TaIr on GaSb(001) / ML-r2SCAN / interface energy per unit area 1.1 J/m²
Hf5Si3 on GaN(000-1) / ML-r2SCAN / interface energy per unit area 0.3 J/m²
gallium phosphide (100) covered by cobalt aluminide / ML-r2SCAN / interface energy per unit area 1.3 J/m²
Y on InP(110) / ML-r2SCAN / interface energy per unit area -3.9 J/m²